# Machine-learning estimates for known or invented materials (not calculations)

At the ML-HSE06+SOC level, the GaN/CdxZn1−xO (x = 0.125) interface on a (0001) ZnO substrate (remark: this method failed a lab check) shows a conduction band offset of Cd0.125Zn0.875O with respect to GaN of -0.63 eV.
According to ML-r²SCAN with HSE06 band edges, interstitial Nb in Nb2Pt3S8 (space group Pbam) (in the growth that favours it most) (remark: further charges may be stable) has an E_form (E_F at midgap) of 2.62 eV.
According to ML-r²SCAN, the (131) surface plane of La8EuNi7Bi8O8 (space group Cmmm) has a workfunction of 3.31 eV.
According to ML-r²SCAN, the (0001) surface of NPt5 (space group P-3m1) has a workfunction of 5.95 eV.
According to ML-r²SCAN with HSE06's shift, amorphous SnHfTiOxNy (Sn:Hf:Ti = 51:30:19, O:N = 50:50) (remark: a learned potential made the glass; this method failed a lab check) has a predicted Tauc optical gap of 2.56 eV.
At the ML-HSE06 level, the (101) surface plane of Mg3RuO2(BO3)2 (space group C2/m) (from the bulk band edges) shows an E_vac − E_VBM of 6.29 eV.
At the ML-r²SCAN+rVV10 level, a film of Rh(111) on YAlO3(001) (remark: this method failed a lab check) shows an ideal work of separation (W_sep) of 1.77 J/m².
At the ML-r²SCAN level, WGa deposited on a-SiO2 (remark: a learned potential made the glass; this method failed a lab check) shows a WF_eff of 4.32 eV.
According to ML-r²SCAN+rVV10 with HSE06 band edges, an InGaN2(100) [wurtzite (11-20)]/Cu3VS4(110) stack, coincidence cell 2 has a valence band offset of InGaN2 with respect to Cu3VS4 of -0.20 eV.
At the ML-r²SCAN level, Ba3Ca3Cu4Pt3Rh3 (space group P1) shows an enthalpy of formation of -0.45 eV/atom.
At the ML-r²SCAN level, Hf7SiO16 (space group P-1) shows an effective mass of electrons of 3.1 mₑ.
At the ML-r²SCAN+rVV10 with HSE06 band edges level, P6/mmm LaGa2(0001) on I-42d CuGaSe2(110) (remark: this method failed a lab check) shows a Schottky barrier Φ_n of 0.29 eV.
According to ML-r²SCAN, Ag2MnGaS4 (space group I-4) has an ω_p of 1.80 eV.
At the ML-r²SCAN level, an amorphous SiO2/HfO2 stack with an oxide layer whose cations are 50% germanium and 50% promethium (remark: a learned potential made the glass; this method failed a lab check; the HfO2 is largely crystalline) shows a change in threshold voltage of -0.292 V.
At the ML-r²SCAN level, La2Pt4CuBi3 (space group P-4m2) shows an ω_p of 3.41 eV.
At the ML-r²SCAN+U level, PtVO4 (space group P21/m) shows a modulus of elasticity in shear of 54 GPa.